Estimated by a model fitted to DFT

Li in place of one Hf atom paired with P on the O site in monoclinic HfO2 was studied in ML-predicted HSE06, where its energy gain upon Li_Hf(-3) + P_O(+5) → Li_Hf–P_O(+2) equals 5.29 eV.